Machine-learning estimates, not calculations

We ran estimated HSE06 on arsenic in place of one oxygen atom paired with an O_i interstitial in α-Al2O3 (remark: shallow levels aren't counted) and found that its distance of the +1/0 level below the conduction band is 4.88 eV.